ML estimates for possibly hypothetical materials.

formula  functional  remark  n-type barrier height [eV]
Pd(100) on top of hexagonal CdSe(101̄0)  ML-r²SCAN+rVV10 with HSE06 band edges  this method failed a lab check  0.19